Surrogate-model predictions

Task: estimate the ML-predicted HSE06 result for Sc substituting for C adjacent to an interstitial Cr atom in C (space group Fd-3m).
Answer: reaction energy gain for Sc_C(-1) + Cr_i(+2) → Sc_C–Cr_i(+1) 3.99 eV

Task: estimate the surrogate HSE06 result for a complex of Mg on the Ga sublattice and the Ca_Ga substitutional defect at nearest-neighbour separation in β-Ga2O3.
Answer: charge-neutral pair binding energy 0.55 eV

Task: estimate the ML-predicted HSE06 result for the Zr interstitial with Li at an interstitial site as its nearest neighbour in monoclinic ZrO2 (space group P21/c).
Answer: equilibrium binding energy at mid-gap -0.36 eV

Q: What does estimated HSE06 give for an extra, interstitial Na atom beside Sc at a Si site in Si2N2O (space group Cmc21)?
A: The binding energy in the neutral charge state is 6.04 eV.

Task: estimate the ML-estimated HSE06 result for Be substituting for Mo directly beside one Cr atom in an interstitial position in 2H-MoS2 (space group P63/mmc).
Answer: reaction energy gain for Be_Mo(-3) + Cr_i(+1) → Be_Mo–Cr_i(-2) 2.44 eV

Q: What does ML-estimated HSE06 give for an extra Co atom between lattice sites and the C interstitial side by side in silicon?
A: The binding energy of the neutral pair is 1.56 eV.

Task: estimate the ML-estimated HSE06 result for F on the N site paired with a La_B substitution in BN (space group F-43m).
Answer: fixed-charge binding energy for F_N(+2) + La_B(0) → F_N–La_B(+2) 2 eV

Task: estimate the ML-HSE06 result for Fe on Al's site next to interstitial H in theta-Al2O3.
Answer: binding energy of the complex formed via Fe_Al(+1) + H_i(+1) → Fe_Al–H_i(+2) -0.57 eV

Q: What does ML-predicted HSE06 give for Hf occupying one B site in the first coordination shell of the Cl_i defect in zinc-blende BAs?
A: The binding energy of the pair in charge state 0 is 1 eV.

Task: estimate the surrogate HSE06 result for boron on the silicon site next to a strontium atom occupying a silicon site in α-quartz SiO2.
Answer: energy gain upon B_Si(0) + Sr_Si(0) → B_Si–Sr_Si(0) 2.49 eV

Task: estimate the ML-estimated HSE06 result for Hf on the Be sublattice as a nearest neighbour of an extra Cl atom between lattice sites in wurtzite BeO.
Answer: complex binding energy for total charge -5 1.3 eV

Q: What does ML-estimated HSE06 give for Sc on Al's site next to Si on Al's site in zinc-blende AlAs?
A: The neutral binding energy is 0.05 eV.

Q: What does ML-HSE06 give for a complex of Ca at a Ge site and interstitial O in Ge-I?
A: The fixed-charge binding energy (q = -2) is 0.33 eV.

Task: estimate the estimated HSE06 result for an extra O atom between lattice sites with the Lu_La substitutional defect as its nearest neighbour in hexagonal La2O3.
Answer: binding energy (positive if they attract) (Lu_La(0) + O_i(-2) → Lu_La–O_i(-2)) 0.43 eV

Task: estimate the surrogate HSE06 result for substitutional Ti on the In sublattice next to a N_i interstitial in bixbyite In2O3 (space group Ia-3).
Answer: complex binding energy, Ti_In(+1) + N_i(-1) → Ti_In–N_i(0) 1.1 eV

Task: estimate the ML-HSE06 result for the F_C-Cr_i pair in 4H-SiC (space group P63mc).
Answer: binding energy (positive if they attract) (between neutral defects) 2.62 eV